Estimated by a model fitted to DFT

compound	symmetry	system	method	remark	(+1/0) thermodynamic transition level above the valence band edge [eV]
monoclinic HfO2	P2_1/c	Te-W pair (Te_O–W_Hf)	ML-HSE	shallow levels aren't counted	3.4